Values estimated by a neural network for possibly hypothetical materials:

1. tin (Sn) (space group I41/amd), isolated S impurity: ML-r2SCAN meta-GGA enthalpy of solution from the pure element 0.02 eV
2. melt-quenched amorphous Al0.53Ta0.27Si0.2O1.87: ML-HSE06 hybrid DFT (remark: a learned potential made the glass) estimated bandgap energy with band tails included 5.01 eV
3. InLaO2F2 (space group P-4m2): ML-r2SCAN meta-GGA me* 0.48 m_e
4. BaHf0.75Ge0.25O3–BaSnO3 heterointerface grown on Ba0.5Sr0.5HfO3(001): an ML model of a dielectric-dependent hybrid + SOC (remark: this method failed a lab check) conduction band discontinuity ΔEc (positive if higher in BaSnO3) -3.03 eV